ML estimates (not simulated directly):

[ML-r2SCAN] Tl3Ga3PoS11 in Pbam: electronic dielectric constant = 7.29
[ML-r2SCAN] Bi4Hg4Pt5 in R-3m: predicted band gap = 0.00 eV
[ML-r2SCAN+rVV10] Ge–As–S glass (28 at.% Ge, 29 at.% As and 43 at.% S) (remark: a learned potential made the glass): energy of formation ΔEf = -0.12 eV/atom
[ML-r2SCAN] MgHfN2 in R-3m: isotopically pure average lattice thermal conductivity at room temperature (r2SCAN, BTE) = 18.0 W m-1 K-1
[ML-r2SCAN and HSE06] ScRuNOF6 in Aea2: electronic dielectric constant = 2.44
[ML-r2SCAN] Y10IrAl3 in P63/mmc, neutral Ir vacancy, Ir-rich: E_form = 3.04 eV
[ML-r2SCAN] Ce9Zn7P7SeN9 in R-3m: electron effective mass = 18.2 m_e
[ML-r2SCAN] GaPbSi2N4 in Cm: compression modulus = 134 GPa
[ML-r2SCAN] W2BaTeO9 in P2_1 (remark: without LO-TO splitting): top zone-centre optical mode = 957 cm⁻¹
[an ML model of a dielectric-dependent hybrid with spin–orbit coupling] β-Al0.25In0.25Ga1.5O3–β-AlGa0.75In0.25O3 heterointerface, coherently strained to (−201)-oriented β-Ga2O3 (remark: this method failed a lab check): Ec(β-AlIn0.25Ga0.75O3) - Ec(β-Al0.25In0.25Ga1.5O3) = 0.52 eV
[ML-r2SCAN] Rh2Eu5 in C222_1: compression modulus = 33.5 GPa
[ML-HSE06] ordered ZnSiAs0.5P1.5 in C2, Ni substitutional on Zn (remark: further charges may be stable): (0/-) acceptor level above the valence band = 1.07 eV
[ML-r2SCAN] amorphous Y50Si50 oxynitride with 30% N (remark: a learned potential made the glass): per-atom formation energy = -2.77 eV/atom
[ML-r2SCAN] Ga3PtBa in I4mm: electron-phonon resistivity at 300 K = 26.1 uOhm cm
[ML-r2SCAN] Sn6Ta6Nb in P6/mmm: compression modulus = 149 GPa
[ML-r2SCAN] Co3C2 in P-31c: plasma frequency = 2.60 eV
[ML-r2SCAN on a learned potential's paths] TiBaGe3 in Cmmm, V_Ge migration, path: the easiest: migration barrier = 0.64 eV
[ML-r2SCAN] Zn3TiO5 in Pmn21: mh* = 2.14 m_e
[ML-r2SCAN+U] Bi5Ni2Zr4P6O33 in P-1: rigidity modulus = 45.8 GPa
[ML-r2SCAN+rVV10] two-layer FeBi2Se4 slab (remark: this method failed a lab check): W_sep = 0.303 J m⁻²
[ML-r2SCAN+rVV10] Ga–Cu–Sb–S glass (18 at.% Ga, 14 at.% Cu, 40 at.% Sb and 28 at.% S) (remark: a learned potential made the glass): tensile modulus = 42.0 GPa
[ML-r2SCAN+rVV10] Rh(111) on LaAlO3(10−14) (rhombohedral perovskite structure) (remark: this method failed a lab check): ideal work of separation = 1.49 J m⁻²
[ML-r2SCAN+rVV10 with HSE06 band edges] Pb(001) on top of corundum-structured In2O3(01−12): n-type Schottky barrier height = -0.26 eV
[ML-r2SCAN+rVV10] Sn2Ga2In7(110) in C2/m: E_vac − EF = 4.09 eV
[ML-r2SCAN with hybrid band edges] 4H-SiC with an amorphous Sn0.6Ba0.4O1.6 overlayer (remark: a learned potential made the glass; this method failed a lab check): conduction band offset (CBO, Sn0.6Ba0.4O1.6 relative to 4H-SiC) = -1.29 eV
[ML-RPBE] NiAu2AlO6 in C2/c, (010) surface: ΔE_H2O* (RPBE) = -0.84 eV
[ML-r2SCAN] Ta10Ge7 in P-31m: predicted band gap = 0.00 eV
[ML-HSEsol] SnZn5Mg12Se6S12 in Cm: predicted band gap = 2.13 eV
[ML-r2SCAN] Ru3Ti2Mg in P4/mmm: predicted band gap = 0.00 eV
[ML-r2SCAN] Ga4NiFe3 in P2/m: plasma frequency = 2.76 eV
[ML-r2SCAN] FeMoO4 in P-1, (101) surface, from the bulk band edges: E_vac − E_VBM = 5.74 eV
[ML-HSE06] SnIn4Se2S6 in Cm: electronic dielectric constant = 6.92